Surrogate-model predictions

## ZrW2(110)/Y2O3(110) interface
estimated r²SCAN+rVV10 results
remark: this method failed a lab check: work of separation
work of separation: 2.46 J/m2